# Output of a DFT surrogate for materials that may not exist (not first-principles results)

compound	symmetry	method	DOS at E_F [per eV per atom]
FLaZnTl	F-43m	ML-r2SCAN	0.517